Estimates, from a fitted model

# ML-estimated modulus of compression [GPa]; ML-estimated mean atomic volume [Å³/atom]; ML-estimated hardness [GPa]; ML-estimated Debye temperature [K]
Ba₂YCu₂.₄Zn₀.₆O₆.₈₅: 104, 13.68, 6.3, 387
Ti2N2S (P-3m1): 181, 12.20, 8.2, 613
La₀.₅Al₀.₅Sb: 62, 28.3, 3.30, 247
Lu₂Si₂GeN₆: 189, 11.99, 17.5, 534
Nd₃Al₅O₁₂: 177, 11.36, 15.1, 631
YGe12Os4: 149, 16.89, 7.7, 355
Ir0.3Ru0.7: 323, 13.69, 3.58, 495
GeC₁.₀₁₇Zn₀.₀₁₂₇O₀.₀₀₂₂: 186, 12.03, 24.2, 721
NbSb₃Br₂₀: 8.5, 34.4, 0.67, 113
chromium dinitride: 332, 7.92, 26.4, 1003
Be4Ti2O7(OH)2: 86, 9.34, 8.5, 682
Ge₂TeS (#160): 39.3, 24.0, 1.48, 197
CaGa₁₂: 61, 18.97, 3.79, 265
Ti0.9Fe2.1: 189, 12.77, 11.1, 490
LaOs₄Br₁₂: 24.4, 28.0, 1.67, 140
CsCaZn₂F₇: 55, 14.90, 2.41, 324
CaZnAsF (#129): 66, 17.73, 3.88, 351
TbZrSi: 86, 22.4, 4.92, 314
Sr₂ScPO₆ (#225): 174, 11.49, 11.8, 611
Hg(ZrP)₂: 91, 19.91, 5.1, 281
Ba₀.₆Na₀.₄ (#229): 8.5, 54.4, 0.472, 111
Sr₂NiO₂Co₂Se₂ (#139): 68, 16.63, 4.07, 242
La₀.₂₄Gd₀.₇₆: 33.5, 33.9, 0.69, 164
NbAl₁.₇₁Zn₁.₂₉: 128, 15.49, 5.6, 508
YO₄: 96, 12.49, 4.00, 427
LaCo₄Si₁₂: 144, 14.20, 11.3, 598
K0.83In1.548Rh0.172Se2 (I4/mmm): 24.5, 29.3, 1.64, 169
SrReH₉: 26.5, 9.66, 1.79, 317
Cd(TaO₃)₂: 183, 12.14, 7.4, 409
ZnCuO₂ (#166): 138, 10.74, 5.6, 400
MoAsS: 117, 16.98, 6.2, 368
Zr₂InB (#194): 110, 18.50, 5.3, 335